Estimates for ideal, clean interfaces

## P6$_3$/mmc MoTe$_2$(0001)/F-43m BP(111)B
surrogate r2SCAN+rVV10 results
work of separation W$_{sep}$: 0.4 J/m^2

## Fm-3m SrCl2(110) on R-3m KPrTe2(10-14)
surrogate r2SCAN+rVV10 results
work of separation W$_{sep}$: 0.48 J/m^2

## Fm-3m LaH$_2$(110)/Pnma MoO$_3$(100)
surrogate r2SCAN+rVV10 results
remark: this method failed a lab check: work of separation
work of separation W$_{sep}$: 3.08 J/m^2

## Fd-3m TiW(111) [bcc (111)]/Pm-3m PaIr$_3$(110)
surrogate r2SCAN+rVV10 results
work of separation W$_{sep}$: 6.34 J/m^2

## Fm-3m Al(100)/C2/m Ni$_3$Sn$_4$(100)
surrogate r2SCAN+rVV10 results
work of separation W$_{sep}$: 2.84 J/m^2

## Pm-3m HfIr$_3$(110)/P6$_3$/m PrBr$_3$(10-11)
surrogate r2SCAN+rVV10 results
remark: this method failed a lab check: work of separation
work of separation W$_{sep}$: 1.16 J/m^2

## Fd-3m LiGa(111)/P-3c1 Mg$_4$Ta$_2$O$_9$(0001)
surrogate r2SCAN+rVV10 results
remark: this method failed a lab check: work of separation
work of separation W$_{sep}$: 1.33 J/m^2

## P6$_3$/m LaBr$_3$(10-10)/P4/mmm K$_2$PdCl$_4$(100)
surrogate r2SCAN+rVV10 results
work of separation W$_{sep}$: 0.24 J/m^2

## P2$_1$/c HfO$_2$(10-1)/Cmmm CdUO$_4$(010)
surrogate r2SCAN+rVV10 results
work of separation W$_{sep}$: 1.2 J/m^2

## Fd-3m YPt$_2$(110)/P3$_2$21 SiO$_2$(10-10)
surrogate r2SCAN+rVV10 results
remark: this method failed a lab check: work of separation
work of separation W$_{sep}$: 2.81 J/m^2

## Ta$_2$O$_5$(110) (B-type pentoxide structure) covered by La(111)
surrogate r2SCAN+rVV10 results
remark: this method failed a lab check: a work of adhesion's change between two substrates
work of separation W$_{sep}$: 2.43 J/m^2

## Pm-3m ErMg(100)/Fm-3m MgO(100)
surrogate r2SCAN+rVV10 results
remark: this method failed a lab check: work of separation
work of separation W$_{sep}$: 0.94 J/m^2